ML-r2SCAN+rVV10 with HSE06 band edges gives R-3m NaHoS2(0001) on C2/m Ga2O3(100) (remark: 4f levels left out) a band offset VBM(NaHoS2) − VBM(Ga2O3) of 3.42 eV.

ML-r2SCAN+rVV10 with HSE06 band edges predicts that zinc-blende ZnTe(100) on a cubic LaN(100) substrate has a band offset VBM(ZnTe) − VBM(LaN) of 0.37 eV.

ML-r2SCAN+rVV10 with HSE06 band edges predicts that Fm-3m K2S(111) on P63mc ZnO(0001)A has a band offset VBM(K2S) − VBM(ZnO) of 0.00 eV.

ML-r2SCAN+rVV10 with HSE06 band edges predicts that trigonal SrMg2Bi2(0001) on a cubic SnTe(110) substrate has a band offset VBM(SrMg2Bi2) − VBM(SnTe) of 0.27 eV.

ML-r2SCAN+rVV10 with HSE06 band edges predicts that stannite Ag2ZnSnS4(103) on a hexagonal WSe2(0001) substrate has a band offset VBM(Ag2ZnSnS4) − VBM(WSe2) of -0.57 eV.

ML-r2SCAN+rVV10 with HSE06 band edges predicts that orthorhombic InGaN2(100) [wurtzite (11-20)] on a rocksaline MgMoN2(10-12) substrate has a band offset VBM(InGaN2) − VBM(MgMoN2) of -1.64 eV.

ML-r2SCAN+rVV10 with HSE06 band edges gives orthorhombic ThSe2(001) on a cubic Na2Se(111) substrate a band offset VBM(ThSe2) − VBM(Na2Se) of 1.03 eV.

ML-r2SCAN+rVV10 with HSE06 band edges gives cubic CsPbCl3(110) on a cubic SiC2N4(110) substrate a band offset VBM(CsPbCl3) − VBM(SiC2N4) of 1.73 eV.

ML-r2SCAN+rVV10 with HSE06 band edges gives hexagonal CdS(11-20) on a monoclinic Y2Si2O7(010) substrate a band offset VBM(CdS) − VBM(Y2Si2O7) of 1.43 eV.

ML-r2SCAN+rVV10 with HSE06 band edges gives tetragonal RuIn3(001) on a scheelite CaWO4(001) substrate a band offset VBM(RuIn3) − VBM(CaWO4) of 4.74 eV.

ML-r2SCAN+rVV10 with HSE06 band edges predicts that fluorite CaF2(111) on a 2H-AgAlO2(11-20) substrate has a band offset VBM(CaF2) − VBM(AgAlO2) of -3.93 eV.

ML-r2SCAN+rVV10 with HSE06 band edges gives hexagonal ZnO(10-10) on a tetragonal AgGaS2(110) substrate a band offset VBM(ZnO) − VBM(AgGaS2) of -1.12 eV.